Estimates, from a fitted model

# ML-estimated bandgap [eV]; ML-estimated modulus of compression [GPa]; ML-estimated linear thermal expansion coefficient [10⁻⁶/K]; ML-estimated maximum zone-centre phonon frequency [meV]; ML-estimated coefficient of thermal conductivity [W/(m K)]
K3Bi6ClO10 is 2.86, 30.1, 22.2, 77.8, 1.0
Mn0.75Zn0.25TaAgO4 is 2.83, 138, 7.4, 99.3, 1.4
BaAg2GeTe3S is 1.15, 31.2, 16.2, 40.3, 0.44
Ce2.8Sm1.2Se3O4 is 1.52, 82, 13.7, 56.3, 2.3
Zr0.9Si0.1S2 is 1.86, 42.9, 12.2, 54.8, 3.4
Cs3InS3 is 3.33, 17.6, 25.8, 39.3, 0.62
NaCo5H2O9 is 1.57, 139, 12.6, 170, 5.9
Zn0.87Mg0.13Se is 2.81, 62, 7.8, 37.1, 4.7